Neural-network predictions.

With ML-r²SCAN, we obtain for the (100) surface of Ag2BeSiO4 in I-4 an ionization energy of 6.01 eV.